Within ML-r²SCAN, SeNi₃C in Pm-3m is found to have a bare conduction-electron plasma energy Ep of 4.4 eV. Within ML-r2SCAN+rVV10, MgCrPd2 in P4/mmm is found to have an E_coh of 4.0 eV/atom. Within ML-r²SCAN, Fe₂YCa₂ in R32 is found to have a Ranganathan–Ostoja-Starzewski anisotropy index of 0.7. MgHfS₃O₁₂ in R3c was studied in ML-r²SCAN, where its r2SCAN Eg w/o SOC equals 5.5 eV.